Machine-learning estimates, not calculations

[estimated HSE06] zinc-blende GaAs in F-43m, N on As's site next to interstitial Cu: binding energy Eb ((N_As–Cu_i)′ formed from N_As× + Cu_i′, positive means attraction) = 0.61 eV
[ML-HSE06] MgO, Al–Re complex (Al_Mg–Re_Mg): binding energy Eb ((Al_Mg–Re_Mg)• formed from Al_Mg• + Re_Mg×, positive means attraction) = 0.1 eV
[estimated HSE06] C in Fd-3m, Sb on C's site next to interstitial Na (remark: shallow levels aren't counted): (0/2+) level relative to the valence band maximum = 4.32 eV
[surrogate HSE06] tungstenite (S2W) in P63/mmc, No. 194, Ti–vacancy complex (Ti_W–Va_W): binding energy Eb (neutral pair from neutral constituents, positive means attraction) = 0.81 eV
[ML-predicted r²SCAN] Si in Fd-3m, Ni migration by the vacancy mechanism, diamond-cubic, on Si's site, paired with a vacancy of Si, charge 0: migration barrier = 1.26 eV
[ML-predicted HSE06] beta-Ga2O3, K–Li complex (K_i–Li_i): binding energy Eb ((K_i–Li_i)•• formed from K_i• + Li_i•, positive means attraction) = -0.19 eV
[estimated HSE06] cubic BAs in F-43m, As on B's site next to a vacancy of As (remark: shallow levels aren't counted): acceptor ionization energy (-/0) = 1.54 eV
[estimated HSE06] monoclinic GaInO4Zn in P2/m, No. 10, N–Te complex (N_O–Te_O), alloy in an ordered configuration: binding energy Eb (neutral pair from neutral constituents, positive means attraction) = 0.21 eV
[estimated HSE06] theta-Al2O3, Mg–S complex (Mg_Al–S_O): binding energy Eb (neutral pair from neutral constituents, positive means attraction) = 1.63 eV
[ML-estimated r²SCAN] TiN in Fm-3m, Pd migration by the vacancy mechanism, rock-salt, on N's site, paired with a vacancy of N: migration barrier = 3.38 eV
[ML-predicted HSE06] baddeleyite-type HfO2, Mo–S complex (Mo_Hf–S_O): binding energy Eb ((Mo_Hf–S_O)× formed from Mo_Hf× + S_O×, positive means attraction) = 0.58 eV
[ML-HSE06] zircon-type HfO4Si, Sr–Zr complex (Sr_Si–Zr_Si) (remark: shallow levels aren't counted): (+/2+) level relative to the valence band maximum = 0.66 eV
[ML-estimated HSE06] tetragonal SrTiO3 in I4/mcm, B on Ti's site next to Ta on Ti's site: binding energy Eb (EF at the CBM, positive means attraction) = 0.01 eV
[ML-HSE06] zinc-blende Si0.5Ge0.5, S–Sn complex (S_Ge–Sn_Ge), alloy in an ordered configuration: binding energy Eb ((S_Ge–Sn_Ge)× formed from S_Ge× + Sn_Ge×, positive means attraction) = 0.19 eV
[ML-HSE06] monoclinic O2Zr in P21/c, No. 14, Mg–Co complex (Mg_Zr–Co_i): binding energy Eb ((Mg_Zr–Co_i)••• formed from Mg_Zr× + Co_i•••, positive means attraction) = 0.91 eV
[ML-predicted HSE06] monoclinic ordered Hf0.5Zr0.5O2 in Pc, No. 7, C–Cr complex (C_Zr–Cr_i), alloy in an ordered configuration: binding energy Eb (neutral pair from neutral constituents, positive means attraction) = 2.2 eV
[ML-HSE06] 4H-CSi, vacancy–K complex (Va_C–K_i): binding energy Eb (EF at the CBM, positive means attraction) = 2.63 eV
[estimated HSE06] wurtzite GaN in P63mc, C on Ga's site next to Si on N's site: binding energy Eb ((C_Ga–Si_N)•• formed from C_Ga• + Si_N•, positive means attraction) = 2 eV
[ML-estimated r²SCAN] BN in P63/mmc, Al migration by the interstitial mechanism, hexagonal, charge -1: migration barrier = 0.36 eV
[ML-estimated HSE06] AlN, Ba–vacancy complex (Ba_Al–Va_Al) (remark: shallow levels aren't counted): (+/2+) level relative to the valence band maximum = 0.87 eV
[ML-estimated HSE06] tetragonal GeO2, Mg–Se complex (Mg_Ge–Se_O) (remark: shallow levels aren't counted): acceptor ionization energy (-/0) = 1.74 eV
[ML-predicted r²SCAN] ZnTe in F-43m, Mg migration by the vacancy mechanism, zinc-blende, on Zn's site, paired with a vacancy of Zn, charge -2: migration barrier = 1.27 eV
[ML-estimated HSE06] Cu2O in Pn-3m, As on O's site next to Fe on Cu's site: binding energy Eb ((As_O–Fe_Cu)× formed from As_O′ + Fe_Cu•, positive means attraction) = 1.22 eV
[ML-predicted HSE06] zinc-blende InP in F-43m, Li on In's site next to interstitial Cl (remark: shallow levels aren't counted): acceptor ionization energy (-/0) = 0.27 eV